Machine-learning estimates, not calculations

formula  theory  remark  work of separation W_sep [J/m²]
Cs2PtC2(10-10) [P-3m1] grown on Mg3P2O8(011) [P21/c]  ML-r2SCAN+rVV10  -  0.29
Cu2WS4(001) [I-42m] grown on FeS2(100) [Pa-3]  ML-r2SCAN+rVV10  -  0.74
Ru(0001) [P63/mmc] grown on ScF3(110) [Pm-3m]  ML-r2SCAN+rVV10  this method failed a lab check: work of separation  0.51
PdHg(110) [P4/mmm] grown on MoP(10-10) [P-6m2]  ML-r2SCAN+rVV10  -  2
P42/mnm CrO2(110) on Fm-3m ThN(111)  ML-r2SCAN+rVV10  -  4.43
CuZn(110) on Ga2O3(010) (β-gallia structure)  ML-r2SCAN+rVV10  this method failed a lab check: a work of adhesion's change between two substrates  1.72
Fm-3m NdSe(100) on P63/mmc MoSe2(0001)  ML-r2SCAN+rVV10  this method failed a lab check: work of separation  0.62
Pm-3m HfRu(110) on P3121 BiPO4(10-10)  ML-r2SCAN+rVV10  this method failed a lab check: work of separation  2.01
TiRe(110) [Pm-3m] grown on Ca4P2O(001) [I4/mmm]  ML-r2SCAN+rVV10  this method failed a lab check: work of separation  1.83
I-42m V3S(100) on P63/mmc Tc(10-10)  ML-r2SCAN+rVV10  -  4.39
Zn(0001)/cuprite-structured Cu2O(111) interface  ML-r2SCAN+rVV10  this method failed a lab check: a work of adhesion's change between two substrates  1.3
CuBS2(101) [I-42d] grown on Rb2TeCl6(100) [Fm-3m]  ML-r2SCAN+rVV10  -  0.32